Compound; Symmetry; System; Functional; Remark; Result
Tm3Nb2Si2Sn3Pt9; Pnma; (210) surface; ML-RPBE; -; H adsorption energy (RPBE) -0.5 eV
orthorhombic Na1 O3 Sc2(011) surface; Immm, orthorhombic; -; ML-r2SCAN+rVV10; -; surface energy per unit area 1.1 J m⁻²
orthorhombic Ca2SiO4 (010)/orthorhombic Sb2S3 (101) heterojunction; -; -; ML-r2SCAN+rVV10 with HSE06 band edges; -; valence band offset of Ca2SiO4 with respect to Sb2S3 -1.8 eV
glassy Y0.72Si0.25Ti0.03O1.152N0.325; -; -; ML-DFT-HSE06; a learned potential made the glass; predicted E_gap (incl. tail states) 4.0 eV
orthorhombic Ag1 Rb2 Sb1; Cmcm, orthorhombic; Ni on the Ag site; ML-DFT-HSE06; further charges may be stable; (+/0) thermodynamic transition level above the valence band edge 0.2 eV
monoclinic Ir1 K2 O3; C2/m, monoclinic; neutral O vacancy, O-rich; ML-DFT-r2SCAN; -; formation enthalpy 3.2 eV
tetragonal Fe1 Ir3 Ni2 S6 Zr10; P4mm, tetragonal; -; ML-DFT-r2SCAN; -; enthalpy of formation -1.2 eV per atom
triclinic La7 O21 S3 Sr1 Te4; P-1, triclinic; -; ML-DFT-r2SCAN; -; predicted band-gap energy 0.8 eV
Bi(0001) on Sb2O3(100) (valentinite structure); -; -; ML-r2SCAN+rVV10 with HSE06 band edges; -; Schottky barrier to the conduction band 1.4 eV
tetragonal Bi2 F1 O4 Y1; P4/mmm, tetragonal; -; ML-r2SCAN+U; -; predicted band-gap energy 1.7 eV
Si0.8Sc0.2O1.63P0.18 in contact with 4H-SiC; -; -; ML-r2SCAN with hybrid band edges; "a learned potential made the glass; this method failed a lab check"; conduction-edge offset (Si0.8Sc0.2O1.63P0.18 minus 4H-SiC) 2.9 eV
hexagonal Al3 C1 Zr5; P6_3/mcm, hexagonal; -; ML-DFT-r2SCAN; -; enthalpy of formation -0.5 eV per atom
melt-quenched amorphous Ni40Ti32Ta28; -; -; ML-DFT-r2SCAN; a learned potential made the glass; mass per unit volume 10.1 g cm⁻³
cubic Sb; Fm-3m, cubic; isolated Ba solute atom; ML-DFT-r2SCAN; -; enthalpy of solution from the pure element -1.5 eV
glassy Ge10Sb18Te9S63; -; -; ML-r2SCAN+rVV10; a learned potential made the glass; formation energy -0.1 eV per atom
bilayer CrLiTe2Se6; -; -; ML-r2SCAN+rVV10; this method failed a lab check; ideal work of separation 0.31 J m⁻²